compound; space group; functional; reflectivity at 633 nm [%]
Ca3Ga3Si; C2/m; ML-r2SCAN meta-GGA; 49.4
SrLiTi4Pt2Rh2; I4/m; ML-r2SCAN meta-GGA; 50.8